Neural-network predictions for materials that may not exist (not calculations):

[ML-HSE06] orthorhombic Hf2GeN4 (Cmmm): predicted energy band gap = 0.8 eV
[ML-HSEsol] rhombohedral SrMgCl4 (R-3): predicted energy band gap = 6.6 eV
[ML-HSE06] Ge(SeO4)2 (P-1): predicted energy band gap = 4.6 eV
[ML-HSE06] monoclinic BaZnF4 (P21/c): predicted energy band gap = 7.2 eV